Estimated by a model fitted to DFT

{"compound": "PtSb(10-10)/InGaO3(0001) junction", "method": "surrogate r2SCAN+rVV10", "remark": "this method failed a lab check: work of separation", "work of separation [J/m²]": 0.8}
{"compound": "Ti6O(0001)/zirconium(0001) junction", "method": "surrogate r2SCAN+rVV10", "work of separation [J/m²]": 4}
{"compound": "platinum(111)–tantalum nitride (11−20) (ε-TaN type) interface", "method": "surrogate r2SCAN+rVV10", "remark": "this method has passed no lab check, and failed one on pairs that react", "work of separation [J/m²]": 2.2}
{"compound": "Pd3Te2(010)/hexagonal boron nitride (0001) junction", "method": "surrogate r2SCAN+rVV10", "remark": "this method failed a lab check: work of separation", "work of separation [J/m²]": 0.4}
{"compound": "P4mm BaTiO3(110) on F-43m InP(100)", "method": "surrogate r2SCAN+rVV10", "work of separation [J/m²]": 0.8}
{"compound": "C2/m Sr2Ru3O10(10-1) on P-6m2 TaN(10-10)", "method": "surrogate r2SCAN+rVV10", "work of separation [J/m²]": 2.5}
{"compound": "CaMgC2O6(10-14)/sodium antimonide (0001) junction", "method": "surrogate r2SCAN+rVV10", "work of separation [J/m²]": 0.5}
{"compound": "titanium disilicide (111) [Fddd]/yttrium disilicate (010) junction", "method": "surrogate r2SCAN+rVV10", "remark": "this method failed a lab check: work of separation", "work of separation [J/m²]": 1.3}